Surrogate-model predictions for materials that may not exist (not first-principles results).

Calculations on glassy Ga₀.₁₇Te₀.₈₃ with ML-r2SCAN+rVV10 (remark: a learned potential made the glass) yield an E of 21.2 GPa.
Calculations on glassy Ti₀.₉₂Ge₀.₀₈O₂ with ML-r2SCAN with HSE06's shift (remark: a learned potential made the glass; this method failed a lab check) yield an estimated optical band gap (Tauc) of 4.02 eV.
With ML-r2SCAN with HSE06 band edges, we obtain for a Ti vacancy in HfTi₃O₈ (P1) (remark: further charges may be stable) a (-/0) thermodynamic transition level above the valence band edge of 1.62 eV.
Calculations on InSbTe3 (R-3m) with ML-r2SCAN+rVV10 (remark: without LO-TO splitting) yield a highest phonon wavenumber at q = 0 (without LO–TO splitting) of 167 1/cm.
Calculations on the (120) surface of Ga2SnO4 (Ama2) (from the bulk band edges) with ML-r²SCAN yield an ionization potential (IP) of 6.74 eV.
Calculations on cesium hexanitrocobaltate(III) (Cs₃Co(NO₂)₆) (Fm3̄) with ML-r2SCAN+U yield an estimated electronic band gap of 3.16 eV.
Calculations on a (100)-oriented surface of NaLa(SeO₃)₂ (Pna2₁) with ML-r²SCAN yield a surface formation energy of 0.40 J m⁻².
Calculations on Sn₄Se₅ (P6₃cm) with ML-r2SCAN+rVV10 yield an estimated electronic band gap of 0.00 eV.
With ML-r2SCAN+rVV10, we obtain for glassy Ca₀.₈₄N₀.₀₇H₀.₀₉ (ρ = 2.060 g/cm³) (remark: a learned potential made the glass) an E of 23.8 GPa.
With ML-r²SCAN, we obtain for Pb₃Ba/SiO₂ (remark: a learned potential made the glass) a work of separation with slabs frozen at the interface geometry of 1.03 J m⁻².
With ML-r2SCAN+rVV10, we obtain for glassy Ge₀.₅₆Te₀.₄₄ (remark: a learned potential made the glass) an E of 33.3 GPa.
With ML-r2SCAN+rVV10 with HSE06 band edges, we obtain for Mg on Cu's site in BaYCuTe3 (Cmcm) (remark: further charges may be stable) a (0/+) thermodynamic transition level above the valence band edge of 1.10 eV.
Calculations on a (001)-oriented surface of diiron arsenide (Fe₂As) (P4/nmm) with ML-RPBE yield a hydrogen adsorption energy calculated with the RPBE functional of 0.39 eV.
With ML-GGA-PBEsol, we obtain for the (010) surface of Rh2B (Pnnm) a surface formation energy of 2.33 J m⁻².
With ML-r²SCAN, we obtain for Ba₂NbMoO₆ (Fm3̄m) an estimated electronic band gap of 0.24 eV.
With ML-r2SCAN+rVV10 with HSE06 band edges, we obtain for a fcc Au(111) contact on cubic Rb₂S(111) (remark: this method failed a lab check) an n-type Schottky barrier height of 2.35 eV.